GaV3S9 (C2/c) by ML-r²SCAN -> ΔHf -0.8 eV per atom
Mn2Co4GeP (P4/mmm) by ML-r²SCAN -> plasma frequency ωp 4.1 eV
I41md NbP(001) on Cccm SrGa2Te4(110), fit 2 by ML-r2SCAN+rVV10 with HSE06 band edges (remark: this method failed a lab check) -> barrier height ΦBn 0.2 eV
Cd(0001)–LiYF4(112) interface by ML-r2SCAN+rVV10 (remark: this method failed a lab check) -> ideal work of separation 0.3 J m⁻²